Predictions of a model fitted to DFT for real and hypothetical materials.

ML-r²SCAN+rVV10 run on SrLaAsS in R3m, T = 300 K finished: isotopically pure lattice thermal conductivity = 6.9 W/(m K)
ML-r²SCAN+U run on barium zirconium vanadium oxide (Ba₃Zr₂VO₉) in C2/m, T = 300 K finished: isotopically pure lattice thermal conductivity = 4.9 W/(m K)